Estimates for ideal, clean interfaces

| crystal | theory | remark | work of separation [J/m^2] |
|---|---|---|---|
| I4/mcm Ta₅Si₃(110) on top of I4/mcm Nb₅Ge₃(110) | ML-predicted r²SCAN+rVV10 | - | 5.89 |
| Pm-3m ScAl3(100) on Fm-3m ErAs(100) | ML-predicted r²SCAN+rVV10 | - | 1.78 |
| R3m NiS(11-20) on top of Fm-3m Pd(100) | ML-predicted r²SCAN+rVV10 | - | 2.42 |
| Pm-3m Ni₃Ge(111) on top of Fd-3m C(111) | ML-predicted r²SCAN+rVV10 | this method failed a lab check: work of separation | 5.53 |
| Pm-3m AuZn(110) on top of R3c BiAlO₃(11-20) | ML-predicted r²SCAN+rVV10 | this method failed a lab check: work of separation | 1.39 |
| R-3m Ba₃Nb₂O₈(0001) on top of Fm-3m PbSe(100) | ML-predicted r²SCAN+rVV10 | - | 0.42 |
| I4/mcm Mo₅Si₃(101) on top of Cmc2₁ Si₂N₂O(110) | ML-predicted r²SCAN+rVV10 | this method failed a lab check: work of separation | 2.67 |
| I4/mcm Ni₂B(110) on top of I4/mcm Hf₂Si(211) | ML-predicted r²SCAN+rVV10 | - | 4.58 |
| V(110) on MgO(110) | ML-predicted r²SCAN+rVV10 | this method failed a lab check: a work of adhesion's change between two substrates | 2.86 |
| P2₁3 PdGa(111) on top of Pm-3n Mo₃Si(111) | ML-predicted r²SCAN+rVV10 | - | 4.19 |
| P63/mmc NiSb(10-10) on Pm-3m BaMoO3(100) | ML-predicted r²SCAN+rVV10 | - | 1 |
| I4/mmm La2BiO2(101) on P-3m1 SrZn2P2(0001) | ML-predicted r²SCAN+rVV10 | this method failed a lab check: work of separation | 0.93 |
| R-3 CaPdF₆(01-12) on top of C2/m NiPS₃(001) | ML-predicted r²SCAN+rVV10 | - | 0.32 |
| Pnma LaInO3(100) on Fd-3m Mg2GeO4(110) | ML-predicted r²SCAN+rVV10 | - | 3.01 |
| F-43m InAs(100) on top of Pna2₁ ZnCl₂(010) | ML-predicted r²SCAN+rVV10 | - | 0.91 |
| Cmcm ZrSi₂(001) on top of P6₃/mmc Sm(0001) | ML-predicted r²SCAN+rVV10 | - | 2.77 |
| Cmcm YGe(001) on top of Pm-3m TmAu(110) | ML-predicted r²SCAN+rVV10 | - | 1.88 |
| R-3m SrCN2(01-12) on C2/c Ba2ZnO3(001) | ML-predicted r²SCAN+rVV10 | - | 0.88 |
| Pm-3m HfRu(100) on top of Pn-3m SiC₂N₄(100) | ML-predicted r²SCAN+rVV10 | this method failed a lab check: work of separation | 2.59 |
| P6₃/mmc Pt₂B(0001) on top of I4/mmm WSi₂(101) | ML-predicted r²SCAN+rVV10 | - | 3.89 |
| P-62m TaN(10-11) on top of R-3m HgIn(01-12) | ML-predicted r²SCAN+rVV10 | - | 1.6 |
| P4₁2₁2 Ti₅Si₄(100) on top of P6₃/mmc ScAl₃C₃(0001) | ML-predicted r²SCAN+rVV10 | this method failed a lab check: work of separation | 3.09 |
| I41/a BaWO4(101) on Cmcm BaPdS2(010) | ML-predicted r²SCAN+rVV10 | - | 0.93 |
| F-43m ZnTe(100) on top of Fm-3m MgSe(100) | ML-predicted r²SCAN+rVV10 | - | 0.37 |